AlSb/In0.125Al0.875As0.6875P0.3125 on GaAs(001) was studied in ML-HSE06 + spin-orbit coupling, where its estimated energy gap of AlSb equals 0.64 eV.